Estimated by a model fitted to DFT

According to ML-r2SCAN+rVV10, P63/mmc Ti3AlC2(0001) on P6/mmm SrPd5(0001) has an interface separation energy of 5.27 J/m². At the ML-r2SCAN+rVV10 level, tetragonal BAsO4(100) covered by cubic Ni3Ge(100) (remark: this method failed a lab check: work of separation) shows an interface separation energy of 0.81 J/m².